| Crystal | Symmetry | Case | Theory | Result |
|---|---|---|---|---|
| HgMg2S3(100) | #36 | - | ML-RPBE | H adsorption energy (RPBE) 1.22 eV |
| BaGe6(10-11) | #166 | - | ML-RPBE | RPBE adsorption energy of CO -0.30 eV |
| I6RbTa(11-20) | #148 | - | ML-r²SCAN | E_ad of H using r²SCAN 0.69 eV |
| Al2GaO4(100) | #215 | - | ML-r²SCAN | E_ad of H using r²SCAN -0.36 eV |
| CsNpO6Ta(011) | #74 | - | an ML model of the study of adsorption in HSE06+D4 (starting from r²SCAN's structures) | energy change on fluorine adsorption using the HSE06 hybrid functional with Grimme's D4 dispersion 0.11 eV |
| N15Ta2Ti6V3Y9(101) | #139 | - | ML-r²SCAN | E_ad of F using r²SCAN -3.16 eV |
| Pt7Y2(0001) | #166 | - | an ML model of the study of adsorption in HSE06 (starting from r²SCAN's structures) | H2O adsorption energy (HSE06) -0.87 eV |
| Au5LiMg20NaRh5(010) | #8 | - | ML-RPBE | N adsorption energy (RPBE) 0.07 eV |
| GaOSc3(001) | #12 | - | ML-RPBE | H adsorption energy (RPBE) -1.05 eV |
| orthorhombic AlNbTi2(110) | - | - | ML-RPBE | RPBE adsorption energy of OH -1.67 eV |
| NpCu3Te3 | R-3 | (11-23) surface | an ML model of the study of adsorption in HSE06 (starting from r²SCAN's structures) | CH3 adsorption energy (HSE06) 1.18 eV |
| CaAs2 | Pna21 | (010) surface | an ML model of the study of adsorption in HSE06 (starting from r²SCAN's structures) | CO adsorption energy (HSE06) -0.36 eV |